Estimates for ideal, clean interfaces

{"formula": "CuAl (10-1) (C2/m)/AlB2 (0001) (P6/mmm) junction", "xc": "ML-estimated r2SCAN+rVV10", "work of interfacial separation [J/m^2]": 2.45}